A fitted model's guesses for known or invented materials (not simulated directly).

junction between MgS0.5Se0.5 and In0.5625Al0.4375As, strained to GaSb (110) by ML-HSE06 + spin-orbit coupling (remark: this method failed a lab check) -> Ev(MgS0.5Se0.5) - Ev(In0.5625Al0.4375As) -1.76 eV
amorphous SiO2–HfO2 dielectric stack incorporating a layer of La–V–O with cation fractions of 50% La and 50% V by ML-r2SCAN (remark: a learned potential made the glass; this method failed a lab check; the HfO2 is largely crystalline) -> ΔVt -0.386 V
Sc3RuC4 on AlN(000-1) by ML-r2SCAN with HSE06 band edges (remark: this method failed a lab check) -> n-type SBH 1.62 eV
junction between GaAs0.3125P0.6875 and AlAs0.875P0.125, strained to AlAs (001) by ML-HSE06 + spin-orbit coupling (remark: this method failed a lab check) -> Ec(AlAs0.875P0.125) - Ec(GaAs0.3125P0.6875) -0.11 eV
orthorhombic Sr2Si(100) contacted by rhombohedral Sb(0001) by ML-r2SCAN+rVV10 with HSE06 band edges (remark: this method failed a lab check) -> n-type SBH 0.56 eV
Ba4PbSiS8 in No. 26, (121) surface plane, from the bulk band edges by ML-r2SCAN+rVV10 -> IP 4.84 eV
InAl4N5 in P3m1 by ML-r2SCAN -> K0 193 GPa
NdAgO2 in No. 166 by ML-r2SCAN (remark: 4f levels left out) -> estimated Eg 3.01 eV